Compound & Functional & Remark & Mean coordination of the cations \\
\hline
a-B$_{0.44}$Sr$_{0.4}$Al$_{0.16}$O$_{x}$ & ML-r2SCAN+rVV10 & a learned potential made the glass & 4.90 \\
amorphous silicon oxynitride (SiO$_{1.769}$N$_{0.154}$) & ML-r2SCAN+rVV10 & a learned potential made the glass & 4.00 \\
amorphous Ta82Ba18 oxide & ML-r2SCAN+rVV10 & a learned potential made the glass & 6.18 \\
amorphous gallium zinc indium oxide (Zn/(Ga+Zn+In) = 0.38, In/(Ga+Zn+In) = 0.11) & ML-r2SCAN+rVV10 & a learned potential made the glass & 4.51 \\
amorphous germanium silicon oxide (Si/(Ge+Si) = 0.16) & ML-r2SCAN+rVV10 & a learned potential made the glass & 4.03 \\
a-Hf$_{0.37}$Zr$_{0.32}$La$_{0.31}$O$_{x}$ & ML-r2SCAN+rVV10 & a learned potential made the glass & 6.58 \\
a-Sn$_{0.45}$Si$_{0.41}$Hf$_{0.1}$In$_{0.04}$O$_{x}$ & ML-r2SCAN+rVV10 & a learned potential made the glass & 5.01 \\
a-Zr$_{0.35}$Ge$_{0.34}$Al$_{0.31}$O$_{x}$ & ML-r2SCAN+rVV10 & a learned potential made the glass & 5.18 \\